Values estimated by a neural network for possibly hypothetical materials (not first-principles results)

ML-r2SCAN + SOC gives ZrBa4N4 (P-1) a conduction spin splitting coefficient α of 0.0000 eV Å.
ML-r2SCAN + SOC gives Si10H8N4O2 (P-1) a conduction spin splitting coefficient α of 0.0000 eV Å.
ML-r2SCAN + SOC gives ordered CsBr0.25Cl0.75 (Cmmm) a conduction spin splitting coefficient α of 0.0000 eV Å.
ML-r2SCAN + SOC predicts that K16ZnO2C7N14 (C2/m) has a conduction spin splitting coefficient α of 0.0000 eV Å.
ML-r2SCAN + SOC gives C16H8F4I2N2O2 (P-1) a conduction spin splitting coefficient α of 0.0000 eV Å.
ML-r2SCAN + SOC gives TiLiKSe3 (C2/c) a conduction spin splitting coefficient α of 0.0000 eV Å.
ML-r2SCAN + SOC gives ZrHfBaO5 (C2/c) a conduction spin splitting coefficient α of 0.0000 eV Å.
ML-r2SCAN + SOC predicts that lead diselenide (C2/m) has a conduction spin splitting coefficient α of 0.0000 eV Å.
ML-r2SCAN + SOC gives AuRb2H (Cmcm) a conduction spin splitting coefficient α of 0.0000 eV Å.
ML-r2SCAN + SOC gives MnCs2Se2 (Immm) a conduction spin splitting coefficient α of 0.0000 eV Å.
ML-r2SCAN + SOC gives ordered NaI0.8Cl0.2 (I4/mmm) a conduction spin splitting coefficient α of 0.0000 eV Å.
ML-r2SCAN + SOC predicts that Nb3Mg4Se5S3Br10 (P-1) has a conduction spin splitting coefficient α of 0.0000 eV Å.
ML-r2SCAN + SOC predicts that NaTl3I4 (Cmmm) has a conduction spin splitting coefficient α of 0.0000 eV Å.
ML-r2SCAN + SOC predicts that Sn5O10P2 (P-1) has a conduction spin splitting coefficient α of 0.0000 eV Å.
ML-r2SCAN + SOC gives GdTa3O9 (Pnma) a conduction spin splitting coefficient α of 0.0000 eV Å.
ML-r2SCAN + SOC predicts that GaLi3As2 (P21/c) has a conduction spin splitting coefficient α of 0.0000 eV Å.
ML-r2SCAN + SOC predicts that Rb3NaSe2O8 (C2/c) has a conduction spin splitting coefficient α of 0.0000 eV Å.
ML-r2SCAN + SOC predicts that RuIrF6 (P312) has a conduction spin splitting coefficient α of 0.1213 eV Å.
ML-r2SCAN + SOC predicts that Bi2ScCs3 (Ibam) has a conduction spin splitting coefficient α of 0.0000 eV Å.
ML-r2SCAN + SOC gives RhInFrF6 (Cm) a conduction spin splitting coefficient α of 0.0859 eV Å.
ML-r2SCAN + SOC gives Co(NH3)6(SeCN)I2 (C2/m) a conduction spin splitting coefficient α of 0.0000 eV Å.
ML-r2SCAN + SOC predicts that Mg3TbP3 (R-3) has a conduction spin splitting coefficient α of 0.0000 eV Å.
ML-r2SCAN + SOC gives barium hexafluorosilicate (R-3) a conduction spin splitting coefficient α of 0.0000 eV Å.
ML-r2SCAN + SOC gives RuTe8I2 (C2/c) a conduction spin splitting coefficient α of 0.0000 eV Å.
ML-r2SCAN + SOC gives TiLiRbSe3 (C2/c) a conduction spin splitting coefficient α of 0.0000 eV Å.
ML-r2SCAN + SOC predicts that BeKSb (P63/mmc) has a conduction spin splitting coefficient α of 0.0000 eV Å.
ML-r2SCAN + SOC predicts that Li4CO4 (Cmcm) has a conduction spin splitting coefficient α of 0.0000 eV Å.
ML-r2SCAN + SOC gives hafnium molybdate (C2/m) a conduction spin splitting coefficient α of 0.0000 eV Å.
ML-r2SCAN + SOC predicts that C2H8Cl6CuNZr (P21/c) has a conduction spin splitting coefficient α of 0.0000 eV Å.
ML-r2SCAN + SOC gives NaAgSn2F6 (P-1) a conduction spin splitting coefficient α of 0.0000 eV Å.
ML-r2SCAN + SOC predicts that Ta2SrLiO6F (Imma) has a conduction spin splitting coefficient α of 0.0000 eV Å.
ML-r2SCAN + SOC gives GeAs2O7 (R-3c) a conduction spin splitting coefficient α of 0.0000 eV Å.